Surrogate-model predictions

| crystal | space group | case | functional | remark | result |
|---|---|---|---|---|---|
| 4H-SiC | - | platinum-chlorine pair (Pt_Si–Cl_Si) | ML-predicted HSE06 | - | binding energy (positive if they attract) (Cl_Si(+1) + Pt_Si(-1) → Cl_Si–Pt_Si(0)) 1.38 eV |
| diamond-cubic Ge | Fd3̄m | fluorine-tellurium pair (Fᵢ–Te_Ge) | ML-estimated HSE06 | - | binding energy (positive if they attract) (Fermi level at mid-gap) 0.79 eV |
| β-Ga₂O₃ | - | vanadium hopping between interstitial positions, +2 charge state | ML-predicted r2SCAN | - | migration barrier 0.92 eV |
| α-quartz SiO₂ | - | oxygen-rhenium pair (Oᵢ–Re_Si) | ML-predicted HSE06 | - | binding energy (positive if they attract) (Re_Si(+1) + O_i(0) → Re_Si–O_i(+1)) 2.88 eV |
| rutile SnO₂ | - | iron hopping between interstitial positions, +3 charge state | ML-r2SCAN | - | migration barrier 0.64 eV |
| ZrSiO4 | I41/amd | Cu on Si's site next to interstitial H | estimated HSE06 | - | binding energy (positive if they attract) (Cu_Si(-3) + H_i(+1) → Cu_Si–H_i(-2)) 2.25 eV |
| bcc W | - | tungsten-vacancy-assisted migration of tungsten-site germanium | surrogate r2SCAN | - | migration barrier 2.12 eV |
| α-Al₂O₃ | R3̄c | cobalt-boron pair (Coᵢ–B_Al) | ML-predicted HSE06 | shallow levels aren't counted | transition level below conduction band (0/-1) 1.69 eV |